Machine-learning estimates, not calculations

orthorhombic Pd2B(101)/hexagonal Ti(10-11) interface / ML-r2SCAN+rVV10 / work of separation: 4.42 J/m2
cubic ThTe(110)/orthorhombic TaB(001) interface / ML-r2SCAN+rVV10 / work of separation: 2.52 J/m2